# Machine-learning estimates for possibly hypothetical materials (not calculations)

Q: What does ML-r2SCAN give for amorphous Co54Ti25Si21 (remark: a learned potential made the glass)?
A: The energy of formation ΔE_f is -0.33 eV/atom.

Q: What does ML-r2SCAN with HSE06 band edges give for the TiRu/cadmium sulfide (0001) interface (remark: this method failed a lab check)?
A: The φ_Bn is -0.18 eV.

Q: What does ML-r2SCAN give for Ag2W2O7 in C2/m?
A: The effective hole mass is 2.03 m₀.

Q: What does ML-r2SCAN+rVV10 with HSE06 band edges give for the titanium diselenide–single-layer platinum ditelluride interface (remark: this method failed a lab check)?
A: The φ_Bn is 0.98 eV.

Task: estimate the ML-HSE06 + spin-orbit coupling result for the interface of gallium arsenide with In0.25Al0.25Ga0.5As0.9375Sb0.0625 grown on GaAs(110) (remark: this method failed a lab check).
Answer: valence band step from In0.25Al0.25Ga0.5As0.9375Sb0.0625 to GaAs -0.13 eV

Q: What does an ML model of the study of a defect (r2SCAN, against HSE06's band edges) give for the Ca_Gd defect in gadolinium niobate in P2/c, No. 13 (remark: further charges may be stable)?
A: The defect formation enthalpy at mid-gap E_F under the growth conditions most favourable to the defect is 0.22 eV.

Q: What does ML-r2SCAN give for amorphous Ta56P26Si18 oxide (remark: a learned potential made the glass)?
A: The ε(0) is 10.7.

Q: What does ML-HSE06 give for N on O's site in Ca2PtPbO6 in P21/c (remark: further charges may be stable)?
A: The (-/0) CTL above the VBM is 1.53 eV.

Task: estimate the ML-r2SCAN with HSE06's shift result for amorphous Ti14Ge14Se72 (remark: a learned potential made the glass; this method failed a lab check).
Answer: estimated Tauc-plot optical bandgap 1.59 eV

Q: What does ML-r2SCAN give for the neutral V_O defect in CaGe2O5 in C2/c, No. 15 (O-rich regime)?
A: The E_f is 4.04 eV.

Task: estimate the ML-HSE06 result for the (011) surface of TiZn4H21C30N13 in Imm2 (from the bulk band edges).
Answer: ionization potential (IP) 5.92 eV

Task: estimate the ML-PBEsol result for the (11-22) face of Hf6CeN in P-31c, No. 163.
Answer: work function 3.55 eV

Q: What does an ML model of a learned potential give for amorphous S95Ti5 oxide?
A: The density (d) is 2.96 g/cm^3.

Task: estimate the ML-r2SCAN with HSE06 band edges result for the palladium ditelluride/boron phosphide (001) interface (remark: this method failed a lab check).
Answer: φ_Bn 1.09 eV

Q: What does ML-r2SCAN+rVV10 give for ordered Na0.5Li0.5LuTe3 in Imm2, No. 44?
A: The estimated E_gap is 0.05 eV.

Q: What does ML-HSE06 give for Cu3Gd7O19 in P63/m, No. 176?
A: The estimated E_gap is 0.88 eV.

Task: estimate the ML-r2SCAN result for the (101) face of Na3S2 in P-421m, No. 113.
Answer: surface energy per unit area 0.34 J m-2

Q: What does ML-r2SCAN give for the (110) face of Zr2Ta7Al3Ge3C6 in Fdd2, No. 43?
A: The work function is 3.95 eV.

Q: What does ML-r2SCAN give for Bi6Sb4O12Se3 in Fd-3m?
A: The CBM effective mass is 0.46 m₀.

Task: estimate the ML-r2SCAN result for a-SiO2/a-HfO2 (oxide layer: 75% P + 25% W) (remark: a learned potential made the glass; this method failed a lab check; the HfO2 is largely crystalline).
Answer: Vth change -0.462 V

Task: estimate the ML-r2SCAN+rVV10 result for C20H16N4O16Sr2 in P-1, No. 2.
Answer: ΔH_f -0.77 eV/atom

Q: What does ML-PBEsol give for the (100) face of SrGaSn4 in Cmmm, No. 65?
A: The surface energy per unit area is 0.45 J m-2.

Q: What does ML-HSE06 + spin-orbit coupling give for the interface of Al0.8125Ga0.1875As0.875P0.125 with zinc selenide grown on Ge(110) (remark: this method failed a lab check)?
A: The valence band step from ZnSe to Al0.8125Ga0.1875As0.875P0.125 is 0.58 eV.

Task: estimate the ML-r2SCAN result for the (0001) face of La8CoSn2B2Pd2Pt6 in P6/mmm, No. 191.
Answer: work function 3.07 eV

Q: What does ML-r2SCAN give for K2CuMn2(SH)S3 in Cm, No. 8?
A: The estimated E_gap is 1.91 eV.

Q: What does ML-r2SCAN give for the (001) face of RuPt3 in Pmmn, No. 59?
A: The work function is 5.50 eV.

Task: estimate the ML-r2SCAN result for MnFeSi5 in P63/m, No. 176.
Answer: α_V/3 at 300 K 7.8 ppm/K

Q: What does ML-r2SCAN+U give for Al4V2O9F3 in Cm, No. 8?
A: The effective hole mass is 11.0 m₀.

Q: What does ML-HSE06 + spin-orbit coupling give for Al0.1875Ga0.8125As/In0.875Al0.125As on GaAs(001) (remark: this method failed a lab check)?
A: The valence band step from In0.875Al0.125As to Al0.1875Ga0.8125As is -0.34 eV.

Q: What does ML-r2SCAN give for Te solute in Ta at 500 K?
A: The grain boundary segregation free energy is -0.96 eV.

Q: What does ML-r2SCAN give for Co3PtO in Pm-3m, No. 221?
A: The ΔH_f is -0.30 eV/atom.